Compound & Symmetry & System & Functional & Remark & Result \\
\hline
CsDyS$_{4}$ & #125 & As$_{\mathrm{S}}$ & ML-DD-RSH-CAM & further charges may be stable; 4f levels left out & transition level above valence band (0/-1) 1.05 eV \\
Lu$_{5}$CdSc$_{5}$SiO$_{18}$ & #1 & - & ML-HSE06 & - & estimated band gap 5.18 eV \\
K$_{2}$Ti(IO$_{3}$)$_{6}$ & #148 & - & ML-r²SCAN & - & shear modulus 22.3 GPa \\
Ba2Pd3Al & R-3m & - & ML-r2SCAN-L & - & estimated band gap 0.00 eV \\
ZrNbSi$_{4}$ & #22 & - & ML-r²SCAN & - & energy of formation -0.54 eV per atom \\
Dy$_{2}$Zn$_{10}$In$_{3}$Ag$_{3}$S$_{19}$ & #4 & - & ML-r²SCAN & - & electronic permittivity by r2SCAN 5.86 \\
Be in Ta at 600 K & - & - & ML-r²SCAN & - & free energy of segregation to grain boundaries -1.79 eV \\
TiW$_{2}$O$_{6}$ & #31 & (010)-oriented surface, from the bulk band edges & ML-HSE06 & - & ionization potential 5.88 eV \\
NaLaTe$_{2}$ & #166 & (10$\bar{1}$7)-oriented surface & ML-r²SCAN & - & surface energy 0.35 J/m² \\
non-crystalline Ge-Sb (41 at.% Sb, balance Ge) & - & - & ML-r2SCAN+D3 & a learned potential made the glass & estimated gap without tail states 1.13 eV \\
CdBeO$_{2}$ & #14 & - & ML-r²SCAN & - & mean electron mass 0.35 electron masses \\
Ba$_{2}$NdAlO$_{5}$ & #4 & - & ML-r²SCAN & - & hole mass 6.0 m_e \\
lanthanum (La) & #194 & dilute As impurity & ML-r²SCAN & - & heat of solution from its element -2.36 eV \\
MnCo$_{4}$Sn$_{6}$ & #1 & (1$\bar{1}$2)-oriented surface & ML-r²SCAN & - & surface energy 1.02 J/m² \\
Th3SeS2 & Immm & (310) surface & ML-r2SCAN+D4 & - & surface energy 0.92 J/m² \\
Li$_{24}$InFe$_{7}$O$_{24}$ & #2 & - & ML-r2SCAN+U & - & hole mass 9.6 m_e \\